{"compound": "LaIrAl3", "space_group": "I4mm", "system": "interchange of one Al atom and one Ir atom, charge: 0", "method": "ML-r2SCAN meta-GGA", "close anti-site pair energy [eV]": 0.85}
{"compound": "Sc5Sn3", "space_group": "P63/mcm", "system": "Sn and Sc on each other's sites, charge: 0", "method": "ML-r2SCAN meta-GGA", "close anti-site pair energy [eV]": 4.26}